# Output of a DFT surrogate for materials that may not exist

Pd5SnSi in P4/mmm by ML-PBEsol + spin-orbit coupling → resistivity at 300 K 12.5 μΩ cm
SrSb2S4 in Cc by ML-r2SCAN and r2SCAN+rVV10 → static dielectric constant 23.4
NaBiTi2O6 (sodium bismuth titanate) in I4mm by ML-r2SCAN+rVV10 → predicted band gap 2.78 eV
Sr2Ni4InAs3 in P-4m2 by ML-r²SCAN → bulk modulus 95 GPa
a-Ge28As15Te57 by ML-r2SCAN+rVV10 (remark: a learned potential made the glass) → density 5.31 g/cm³
Zn3BeO4 in Pmn21, Se on O's site, in the growth that favours it most by ML-r2SCAN with HSE06 band edges (remark: further charges may be stable) → formation energy with Fermi level in mid gap 1.67 eV
a-La0.71Mg0.29O0.608N0.498 by ML-r2SCAN with HSE06's shift (remark: a learned potential made the glass; this method failed a lab check) → predicted Tauc gap 2.69 eV
Y4AuAsTe2 in P2/m, (001)-oriented surface by ML-r2SCAN+rVV10 → surface energy 1.05 J/m2